Surrogate-model predictions for possibly hypothetical materials (not calculations):

Compound & Functional & Remark & Interfacial cleavage energy [J/m2] \\
\hline
Pb(111) on Li2SiO3(100) (lithium metasilicate structure) & ML-r2SCAN+rVV10 & this method failed a lab check & 0.30 \\
film of Ni (001) on olivine-structured Mg$_{2}$SiO$_{4}$ (100) & ML-r2SCAN+rVV10 & this method failed a lab check & 1.25 \\
film of Na (110) on β-YF3-structured YF$_{3}$ (111) & ML-r2SCAN+rVV10 & this method failed a lab check & 0.47 \\
film of Ba (110) on C40-structured TaSi$_{2}$ (10$\bar{1}$1) & ML-r2SCAN+rVV10 & this method failed a lab check & 1.94 \\
film of Ag (111) on Al-terminated 211 MAX-structured Ti$_{2}$AlC (0001) & ML-r2SCAN+rVV10 & this method failed a lab check & 2.35 \\
film of TiN (001) on calcium hexaboride-structured YB$_{6}$ (111) & ML-r2SCAN+rVV10 & this method failed a lab check & 1.31 \\
film of Pb (001) on berlinite-structured GaPO$_{4}$ (01$\bar{1}$2) & ML-r2SCAN+rVV10 & this method failed a lab check & 0.46 \\
Ag(001) on BeO(10−10) (wurtzite structure) & ML-r2SCAN+rVV10 & this method failed a lab check & 0.56 \\
Ag(001) on SiC(11−20) (4H structure) & ML-r2SCAN+rVV10 & this method failed a lab check & 1.85 \\
film of Cr (110) on MnP-structured NiSi (210) & ML-r2SCAN+rVV10 & this method failed a lab check & 3.76 \\
film of Rh (001) on rock salt-structured HfC (001) & ML-r2SCAN+rVV10 & this method failed a lab check & 3.80 \\
film of Nb (110) on lithium niobate-structured LiNbO$_{3}$ (11$\bar{2}$0) & ML-r2SCAN+rVV10 & this method failed a lab check & 2.51 \\
film of Ta (110) on C40-structured TaSi$_{2}$ (10$\bar{1}$1) & ML-r2SCAN+rVV10 & this method failed a lab check & 4.31 \\
Pt3Sn(111) on YF3(111) (β-YF3 structure) & ML-r2SCAN+rVV10 & this method failed a lab check & 0.56 \\
film of Cd (0001) on fluorite-structured ThO$_{2}$ (110) & ML-r2SCAN+rVV10 & this method failed a lab check & 0.79 \\
film of Ni (111) on rock salt-structured SrO (001) & ML-r2SCAN+rVV10 & this method failed a lab check & 1.04 \\
film of Ir (001) on B-terminated CuAl2-structured W$_{2}$B (001) & ML-r2SCAN+rVV10 & this method failed a lab check & 5.54 \\
film of CuAu (101) on thortveitite-structured Y$_{2}$Si$_{2}$O$_{7}$ (111) & ML-r2SCAN+rVV10 & this method failed a lab check & 0.77 \\
film of Al$_{3}$Sc (111) on rutile-structured ZnF$_{2}$ (110) & ML-r2SCAN+rVV10 & this method failed a lab check & 0.93 \\
film of Ga (010) on BN (0001) (layered boron nitride type) & ML-r2SCAN+rVV10 & this method failed a lab check & 0.28 \\
Nb(110) on PtSi(210) (MnP structure) & ML-r2SCAN+rVV10 & this method failed a lab check & 3.73 \\
film of Ni (001) on rock salt-structured MgO (001) & ML-r2SCAN+rVV10 & this method failed a lab check & 1.09 \\
RuAl(110) on TiSi(210) (FeB structure) & ML-r2SCAN+rVV10 & this method failed a lab check & 3.83 \\
film of TiN (001) on ZrO$_{2}$ (110) (polar orthorhombic hafnia type) & ML-r2SCAN+rVV10 & this method failed a lab check & 1.50 \\